- LaFeAg2Al4 [R-3m]: ML-DFT-r2SCAN rms band velocity at the Fermi level 3.9 ×10⁵ m/s
- La2Gd2MgZnNi6As8 [P-4m2]: ML-DFT-r2SCAN rms band velocity at the Fermi level 4.0 ×10⁵ m/s
- HfPt6Al [P4/mmm]: ML-DFT-r2SCAN rms band velocity at the Fermi level 3.9 ×10⁵ m/s
- CeCoGe [P4/nmm]: ML-DFT-r2SCAN rms band velocity at the Fermi level 2.1 ×10⁵ m/s